Surrogate-model predictions

Formula & Theory & Remark & W$_{sep}$ [J m-2] \\
\hline
orthorhombic V$_3$B$_4$(001)/cubic TmMg(100) & ML-r²SCAN+rVV10 & - & 3.21 \\
hexagonal NbN(10-10)/marcasite-type NiSb$_2$(101) & ML-r²SCAN+rVV10 & - & 0.89 \\
tetragonal MnIr(110)/L21 Co$_2$FeAl(111) & ML-r²SCAN+rVV10 & - & 4.59 \\
orthorhombic V$_6$Si$_5$(010)/tetragonal FeNi(001) & ML-r²SCAN+rVV10 & - & 4.75 \\
B2 YAg(110)/orthorhombic BaPd(010) & ML-r²SCAN+rVV10 & - & 1.1 \\
Fm-3m Co2MnGa(110) on I4/mcm CoSn2(100) & ML-r²SCAN+rVV10 & - & 2.24 \\
orthorhombic PtSi(011)/monoclinic Nb$_6$C$_5$(110) & ML-r²SCAN+rVV10 & - & 3.06 \\
hexagonal Ti$_2$AlC(0001)/cubic BaS(100) & ML-r²SCAN+rVV10 & this method failed a lab check: work of separation & 1.4 \\
fluorite-type HgF$_2$(111)/tetragonal CaMoO$_4$(101) & ML-r²SCAN+rVV10 & - & 0.88 \\
I4/mmm In(110) on I4/mmm La2BiO2(103) & ML-r²SCAN+rVV10 & - & 0.85 \\
orthorhombic ScSi(010)/tetragonal Zr$_2$Si(101) & ML-r²SCAN+rVV10 & - & 2.29 \\
TiSi$_2$(021) [Cmcm]/hexagonal YGa$_2$(0001) & ML-r²SCAN+rVV10 & - & 2.65 \\
Im-3m Nb(110) on I4/mmm TiH2(101) & ML-r²SCAN+rVV10 & - & 3.51 \\
F-43m InSb(110) on R-3c PrAlO3(10-14) & ML-r²SCAN+rVV10 & - & 0.52 \\
monoclinic NbSe$_3$(001)/hcp Os(0001) & ML-r²SCAN+rVV10 & - & 2.02 \\
cubic NiAl(110)/hexagonal TaS$_2$(0001) & ML-r²SCAN+rVV10 & - & 1.37 \\
Pnnm FeAs2(001) on P-3m1 MgO2H2(0001) & ML-r²SCAN+rVV10 & - & 0.38 \\
orthorhombic YGe(111)/fcc Pd(111) & ML-r²SCAN+rVV10 & - & 3.51 \\
CsCl-type TbZn(110)/fcc Cu(110) & ML-r²SCAN+rVV10 & - & 2.92 \\
cubic SnF$_3$(110)/tetragonal KN$_3$(001) & ML-r²SCAN+rVV10 & - & 0.43 \\
Fd-3m LiGa(111) on Pm-3m TaIr3(100) & ML-r²SCAN+rVV10 & - & 3.77 \\
Cmcm ZrSi2(001) on Pmc21 AlGaN2(100) [wurtzite (11-20)] & ML-r²SCAN+rVV10 & this method failed a lab check: work of separation & 2.24 \\
trigonal SrMg$_2$Sb$_2$(0001)/hexagonal WS$_2$(0001) & ML-r²SCAN+rVV10 & - & 0.41 \\
R-3m PtCoO2(0001) on P63/mmc GaS(0001) & ML-r²SCAN+rVV10 & this method failed a lab check: work of separation & 1.88 \\
Fm-3m CdO(100) on I-42d AgAlSe2(110) & ML-r²SCAN+rVV10 & - & 1.02 \\
P63/mmc Hf(10-11) on I-42m Cu2CdSnS4(001) & ML-r²SCAN+rVV10 & this method failed a lab check: work of separation & 3.1 \\
Pm-3m YPt3(111) on Pm-3m TiTc(111) & ML-r²SCAN+rVV10 & - & 3.78 \\
orthorhombic BaPd(010)/tetragonal Nb$_{21}$S$_8$(110) & ML-r²SCAN+rVV10 & - & 1.77 \\
α-W(100)/cubic ScSb(100) & ML-r²SCAN+rVV10 & - & 2.89 \\
Im-3m K(100) on Pm-3m VRh3(100) & ML-r²SCAN+rVV10 & - & 1.32 \\
P63/mcm Hf5Al3N(0001) on P6/mmm YSi2(11-20) & ML-r²SCAN+rVV10 & - & 3.09 \\
monoclinic TaSe$_3$(001)/cubic Mo$_3$Ge(110) & ML-r²SCAN+rVV10 & - & 2.54 \\